Machine-learning estimates, not calculations

1. monoclinic HfO2, Sr on the Hf sublattice as a nearest neighbour of the Ba-on-Hf substitution: estimated HSE06 neutral-state association energy 1.71 eV
2. 4H-SiC, one B atom in place of a host C atom adjacent to Ni at a site normally held by C: ML-estimated HSE06 binding energy for B_C(0) + Ni_C(+2) → B_C–Ni_C(+2) 1.05 eV